Estimated by a model fitted to DFT

Within surrogate r²SCAN+rVV10, Cmce Ga(100) on I-42d AgAlTe2(101) (remark: this method failed a lab check: work of separation) is found to have a work of separation per unit area of 0.64 J/m^2.